| compound | theory | remark | ΔE_form [eV/atom] |
|---|---|---|---|
| amorphous In33Ge22Mg45 | ML-r2SCAN+rVV10 | a learned potential made the glass | -0.02 |
| a-Si23.5B12.7O59.3N4.5 | ML-r2SCAN+rVV10 | a learned potential made the glass | -2.67 |
| a-B0.891N0.109:H (36 at.% H, ρ = 1.746 g/cm³) | ML-r2SCAN+rVV10 | a learned potential made the glass | -0.08 |
| a-Ti27.7In4.2Zn3.2O64.9 | ML-r2SCAN+rVV10 | a learned potential made the glass | -3.06 |
| copper-tungsten-zirconium-niobium metallic glass (77 at.% Cu, 15 at.% W, 6 at.% Zr and 2 at.% Nb) | ML-DFT-r2SCAN | a learned potential made the glass | 0.19 |
| a-W17.6In6.5Ga5.3O70.6 | ML-r2SCAN+rVV10 | a learned potential made the glass | -2.14 |
| iron-aluminum-cobalt-zirconium metallic glass (39 at.% Fe, 26 at.% Al, 24 at.% Co and 11 at.% Zr) | ML-DFT-r2SCAN | a learned potential made the glass | -0.11 |
| a-La24.6Ta11O64.4 | ML-r2SCAN+rVV10 | a learned potential made the glass | -3.58 |
| amorphous Fe49Ta12Zr29Hf10 | ML-DFT-r2SCAN | a learned potential made the glass | 0.09 |
| amorphous manganese-silicon (28 at.% Mn and 72 at.% Si, ρ = 2.525 g/cm³) | ML-r2SCAN+rVV10 | a learned potential made the glass | 0.11 |
| a-Zr23.9Na9.3P4.1O62.7 | ML-r2SCAN+rVV10 | a learned potential made the glass | -3.30 |
| a-In13.3W10.2Zn5.8Ge4.8O65.9 | ML-r2SCAN+rVV10 | a learned potential made the glass | -1.95 |
| amorphous tin-antimony-tellurium (11 at.% Sn, 53 at.% Sb and 36 at.% Te) | ML-r2SCAN+rVV10 | a learned potential made the glass | 0.02 |
| a-Al36.2Zr3.1O60.6 | ML-r2SCAN+rVV10 | a learned potential made the glass | -3.26 |
| amorphous zirconium-hydrogen (81 at.% Zr and 19 at.% H, ρ = 2.359 g/cm³) | ML-r2SCAN+rVV10 | a learned potential made the glass | -0.04 |
| amorphous tantalum-boron-phosphorus (18 at.% Ta, 14 at.% B and 68 at.% P) | ML-DFT-r2SCAN | a learned potential made the glass | -0.23 |
| nickel-iron-copper metallic glass (55 at.% Ni, 36 at.% Fe and 9 at.% Cu) | ML-DFT-r2SCAN | a learned potential made the glass | 0.07 |
| a-Si0.579C0.126N0.295:H (5 at.% H, ρ = 2.838 g/cm³) | ML-r2SCAN+rVV10 | a learned potential made the glass | -0.36 |
| a-Sn19Zn12.9Ge4.2In1.9O62 | ML-r2SCAN+rVV10 | a learned potential made the glass | -1.71 |
| a-Ti26.1Sr3.8Nb2.8Mg2.1O65.2 | ML-r2SCAN+rVV10 | a learned potential made the glass | -3.29 |
| a-Hf11.8Ba10.1W8Al4.9O65.2 | ML-r2SCAN+rVV10 | a learned potential made the glass | -3.17 |
| a-Hf21.5Zr7.7Ti2.4Al2O66.3 | ML-r2SCAN+rVV10 | a learned potential made the glass | -3.66 |
| amorphous calcium-silicon-hydrogen (27 at.% Ca, 40 at.% Si and 33 at.% H, ρ = 2.502 g/cm³) | ML-r2SCAN+rVV10 | a learned potential made the glass | -0.24 |
| a-In25.2Ta5.9Si5.5O63.4 | ML-r2SCAN+rVV10 | a learned potential made the glass | -2.23 |